Surrogate-model predictions

iridium(111) on top of erbium arsenide (100); ML-predicted r²SCAN+rVV10; ideal work of separation (W_sep): 2.93 J/m2
platinum(100) on top of PrCd(100); ML-predicted r²SCAN+rVV10; ideal work of separation (W_sep): 4.85 J/m2